Properties predicted by machine learning for materials that may not exist:

| formula | functional | remark | effective work function [eV] |
|---|---|---|---|
| Re3Nb on amorphous Al2O3 | ML-r²SCAN | a learned potential made the glass; this method failed a lab check | 4.05 |
| MgHf/amorphous HfO2 interface | ML-r²SCAN | a learned potential made the glass; this method failed a lab check | 3.32 |